Estimates, from a fitted model

# ML-estimated formation enthalpy [eV/atom]
ScCl2 -2.2
AgReS4 -0.32
TmIr₃ -0.61
Y₅Fe₂ -0.04
LiH₃SO₅ -1.5
ZrFe -0.19
As₃Pt -0.41
CsAuI₄ -0.66
Nd₂RuO₅ -2.8
K₃SbTeSe₂ -1.0
Na₂SeH₂O₅ -1.4
Cs₂LiLaCl₆ -2.5
Ni₀.₉Sb₀.₁ -0.10
La₃VO₃ -2.7
LaBiO₃ -2.5
Sm4Mg3I6O24 -1.8
Pb₃Cl -0.45
CdCo 0.12
Cs₂NaTbCl₆ -2.5
Mn₁.₈Zn₀.₁FeO₄ -1.9
Mn4Se -0.26
Y₆Cd₆Sn₄SeS₁₈ -1.4
CoAl3 -0.40
Te₂Pb₃ -0.26